1. triclinic C$_{15}$H$_{14}$F$_2$O$_3$Ba (space group P$\bar{1}$): ML-r2SCAN+rVV10 energy separation between the two highest valence bands 0.015 eV
2. Y2RuInC (space group P4/mmm): ML-r2SCAN maximum spin moment within an atomic sphere 0.22 Bohr magnetons
3. monoclinic Pd$_2$AlS$_2$ (space group C2/m): ML-r2SCAN interband imaginary permittivity ε″ at 1.5 eV 11.1
4. orthorhombic Sr$_4$AgBi$_6$Au$_3$ (space group Pmmm): ML-r2SCAN+rVV10 N(E$_F$) 0.255 per eV per atom
5. monoclinic VZnCu$_3$N (space group P2$_1$): ML-r2SCAN solar absorptance at zero transmittance 41.7 %
6. hexagonal Sr$_4$Zn$_3$CdNi$_4$Sb$_8$ (space group P$\bar{6}$m2): ML-r2SCAN elastic stiffness C44 23.9 GPa
7. orthorhombic NiZr$_2$O$_5$ (space group Pnma): ML-r2SCAN+U shifted to the HSE06 gap ideal solar conversion efficiency of a 0.5 micron thick PV cell without phonon-assisted absorption 0.2 %
8. monoclinic K$_2$Tl$_2$PuS$_4$ (space group C2/m): ML-r2SCAN+rVV10 energy separation to the next conduction band of the same spin 0.05 eV
9. tetragonal CoZn$_2$Ga$_3$ (space group P4/mmm): ML-r2SCAN quasi-static Q$_{LSPR}$ (−ε$_1$/ε$_2$) at 633 nm 0.33
10. Ca2CuTe (space group Cmcm): ML-r2SCAN+rVV10 product of resistivity and mean free path 31.2 ×10⁻¹⁶ Ω m²
11. Sr3IrRh (space group Pmmn): ML-r2SCAN atomization energy per atom 3.82 eV/atom
12. tetragonal NiSn$_3$P$_4$ (space group I$\bar{4}$2m), at T = 300 K: ML-r2SCAN coherences' conductivity κ$_C$ as a percentage of total lattice thermal conductivity 0.6
13. hexagonal MoS$_2$(0001) grown on orthorhombic CuSbS$_2$(001): ML-r2SCAN+rVV10 with HSE06 band edges conduction band discontinuity ΔE$_c$ (positive if higher in MoS$_2$) -0.19 eV
14. Sr3Pd2Ga9 (space group Immm): ML-r2SCAN visible light transmittance of a 10 nm film 21.0 %
15. orthorhombic Nb$_2$WO$_7$F (space group Cmmm), at T = 300 K: ML-r2SCAN+U median mean free path of heat carriers 17.3 nm
16. Th6Mg23 (space group Fm-3m): ML-r2SCAN elastic stiffness C12 31 GPa